Na3Mg3GaAs4 (space group No. 186) by ML-r2SCAN+rVV10 => V/N 23.0 Å³ per atom
AgPdSi (space group Pnma), (101) surface by ML-r²SCAN => isotropic surface stress f (tensile positive) 0.50 N/m